Q: What does ML-r2SCAN+rVV10 give for NaLiUBi₃ in No. 146?
A: The E(next same-spin CB) − E(lowest CB) is 0.02 eV.

Task: estimate the ML-DFT (r2SCAN) result for HfMgAg₄In₂ in No. 166.
Answer: reflectivity at 450 nm 56.5 %